# Properties predicted by machine learning for real and hypothetical materials

[ML-r2SCAN with hybrid band edges] a-NdTaO4/1L-MoS2 heterojunction (remark: a learned potential made the glass; this method failed a lab check; 4f levels left out): conduction band offset (CBO, NdTaO4 minus MoS2) = 2.6 eV
[ML-r2SCAN with hybrid band edges] a-Hf0.9Ho0.1O1.95/GaN heterojunction (remark: a learned potential made the glass; this method failed a lab check; 4f levels left out): conduction band offset (CBO, Hf0.9Ho0.1O1.95 minus GaN) = 1.9 eV
[ML-r2SCAN with hybrid band edges] a-Ti0.9Si0.1O2/SiGe3 heterojunction (remark: a learned potential made the glass; this method failed a lab check): conduction band offset (CBO, Ti0.9Si0.1O2 minus SiGe3) = 0.8 eV
[ML-r2SCAN with hybrid band edges] amorphous La0.8Al0.2O1.5 on Si (remark: a learned potential made the glass; this method failed a lab check): conduction band offset (CBO, La0.8Al0.2O1.5 minus Si) = 2.0 eV